Rough figures, taken from calculations and perturbed at random

Formula	Space group	System	Functional	Remark	Binding energy of the complex (Fermi level at the conduction band minimum, positive means attraction) [eV]
alpha-quartz silica	P3<sub>2</sub>21, trigonal	Al-Li pair (Al<sub>Si</sub>–Li<sub>i</sub>)	approximate HSE06	some electrons of Al_Si–Li_i(-2) may be the host's own; the host may rearrange around Li_i(-1)	-0.37